{"compound": "Ba6Pd2P", "space_group": "No. 58", "system": "pair of Pd_Ba and Ba_Pd antisite defects, charge: 0", "method": "ML-r²SCAN", "energy to exchange two nearby atoms [eV]": 2.87}